Values estimated by a neural network for known or invented materials (not calculations).

Crystal & Space group & Functional & Remark & Result \\
\hline
Ge4 Nb3 U4 V3 Zn4 & #84 & ML-r2SCAN meta-GGA & - & resistivity ρ at 300 K 138 μΩ·cm \\
In$_{0.5}$Ga$_{0.5}$As$_{0.5625}$P$_{0.4375}$/Ga$_{0.125}$In$_{0.875}$As interface, strained to GaAs (001) & - & ML-HSE06 + SOC & this method failed a lab check & conduction band discontinuity ΔE$_{c}$ (positive if higher in In$_{0.875}$Ga$_{0.125}$As) -0.45 eV \\
As2 Ba3 O1 & #55 & ML-r²SCAN+rVV10 & - & m$_{e}$* 0.80 m_0 \\
Rh$_{3}$Te$_{2}$ contact on diamond(111) & - & ML-r²SCAN with HSE06 band edges & this method failed a lab check & Schottky barrier to the conduction band 4.09 eV \\
Ta(110) on BaO-ended BaZrO3(001) (cubic perovskite structure) & - & ML-r²SCAN+rVV10 with HSE06 band edges & - & Schottky barrier to the conduction band 0.45 eV \\
kesterite Cu$_{2}$BeSnSe$_{4}$ & - & ML-r²SCAN+rVV10 & - & shear modulus of elasticity 31.4 GPa \\
In2 Nb1 O5 & #7 & ML-r2SCAN meta-GGA & - & hole effective mass m$_{p}$* 3.7 m_0 \\
sodium tetrafluoroaluminate & #14 & ML-HSE06 hybrid DFT & - & estimated energy gap 9.69 eV \\